Estimated by a model fitted to DFT

cubic LaPt2 (111)/fcc Pt (110) stack; surrogate r2SCAN+rVV10; ideal work of separation (W_sep): 4.64 J/m2
cubic LaH2 (111)/fluorite-type NiSi2 (111) stack; surrogate r2SCAN+rVV10; ideal work of separation (W_sep): 2.65 J/m2
Ce (111) on SrMoO3 (110); surrogate r2SCAN+rVV10 (remark: this method has passed no lab check, and failed one on pairs that react); separation work: 2.89 J/m2
tetragonal MoSi2 (110)/fcc Pd (110) stack; surrogate r2SCAN+rVV10; ideal work of separation (W_sep): 4.32 J/m2
P21/m PbTi3O7(001) on P63mc ZnS(0001)A; surrogate r2SCAN+rVV10; ideal work of separation (W_sep): 1.01 J/m2
Pm-3n V3Si(100) on P63/mmc Mg(0001); surrogate r2SCAN+rVV10; ideal work of separation (W_sep): 2.16 J/m2
rock-salt PaN (100)/trigonal SrSb2O6 (10-11) stack; surrogate r2SCAN+rVV10 (remark: this method failed a lab check: work of separation); ideal work of separation (W_sep): 3.17 J/m2
cubic FeNi3 (110)/rhombohedral ZnSnF6 (01-12) stack; surrogate r2SCAN+rVV10 (remark: this method failed a lab check: work of separation); ideal work of separation (W_sep): 0.84 J/m2
antifluorite Na2O (111)/rhombohedral RbDyO2 (10-11) stack; surrogate r2SCAN+rVV10; ideal work of separation (W_sep): 0.51 J/m2
rhombohedral ZrCl2 (0001)/hexagonal K3Sb (10-10) stack; surrogate r2SCAN+rVV10; ideal work of separation (W_sep): 0.16 J/m2
tetragonal Rb2HgO2 (001)/tetragonal ZnF2 (110) stack; surrogate r2SCAN+rVV10; ideal work of separation (W_sep): 0.33 J/m2
Y (0001) on TiO2-terminated BaTiO3 (001); surrogate r2SCAN+rVV10 (remark: this method failed a lab check: a work of adhesion's change between two substrates); separation work: 3.05 J/m2